These notes report only estimates from a machine-learned model of what the named methods would give, not calculations or measurements. Some random noise has been added.

Estimated solute segregation energy (energy with the dopant at its preferred interface site less that with it in the semiconductor) for a single Ti interstitial at the interface that Si(001) forms with amorphous Ta0.6Si0.4O2.3 (remark: an idealized interface; a learned potential made the glass) (estimated r2SCAN): about -1.2 eV.
Note that the estimated r2SCAN segregation energy (best interface site versus semiconductor bulk, negative values favour pile-up) for Sb substituting for Ge at the Ru (hcp)/Ge(111) interface (remark: an idealized interface) is -1.2 eV.
For the Mn_i defect at the junction of Ga and Si(001) (remark: an idealized interface), the interfacial segregation energy (energy at the preferred interface site, taking the semiconductor interior as zero) expected from estimated r2SCAN is -1.35 eV.
Estimated r2SCAN puts the segregation energy per atom (most stable interface position minus a position inside the semiconductor) for the Pt2Ge (Fe2P type)/Ge(111) heterointerface hosting substitutional Bi on the Ge site (remark: an idealized interface) at about -1.6 eV.
For a system consisting of an interstitial C atom at the interface of Ga on Si(001) (remark: an idealized interface), the estimated r2SCAN interface segregation energy (referenced to the dopant inside the semiconductor, negative if the best interface site attracts it) is about -1.6 eV.
Question: For the Cl interstitial located at the Si(110)/Pb boundary (remark: an idealized interface), what is the segregation energy per dopant atom in estimated r2SCAN? Answer: -2.5 eV.
Estimated r2SCAN interfacial segregation energy (energy at the preferred interface site, taking the semiconductor interior as zero) for the vanadium interstitial where TaN meets Ge(111) (remark: an idealized interface): about -4.04 eV.
